NiAl(110)/single-layer MoSe2 contact; ML-r2SCAN+rVV10; unrelaxed separation energy per unit area: 0.74 J/m2
film of Ga(010) on Nb2O5(100); ML-r2SCAN+rVV10 with HSE06 band edges; n-type Schottky barrier height: 0.27 eV
EuMg3Sc5Ge6 (P4/nmm), neutral Ge vacancy, Ge-rich; ML-r²SCAN; E_form: 2.07 eV
MgFe2Se4 (P-1); ML-r²SCAN; formation energy: -0.64 eV per atom
trigonal HfSe2(0001)/orthorhombic KNbO3(010); ML-r2SCAN+rVV10 (remark: this method failed a lab check); W_sep: 0.27 J/m2
LaGaO3/AgSbO3 heterojunction grown on KTaO3(001); an ML model of a dielectric-dependent hybrid + SOC (remark: this method failed a lab check); conduction band offset of AgSbO3 with respect to LaGaO3: -3.83 eV
ScPd2Ga/GaN(10-10); ML-r²SCAN; interface energy: 0.40 J/m2
ZnFeInO4 (P21/m), (100) surface, from the bulk band edges; ML-r2SCAN+U; ionisation energy: 6.19 eV
ZrSiSb (P4/nmm), (100) surface plane; ML-r²SCAN; vacuum work function: 4.24 eV
HfTiO4 (P21); ML-r²SCAN (remark: without LO-TO splitting); maximum zone-center phonon frequency (no LO-TO splitting): 801 cm⁻¹
Y2PdSi3 (P4mm), (110) surface plane; ML-LDA; γ_surf: 1.38 J/m2
amorphous Ge7Te81Se12; ML-r2SCAN with HSE06's shift (remark: a learned potential made the glass; this method failed a lab check); estimated Eg (Tauc): 0.57 eV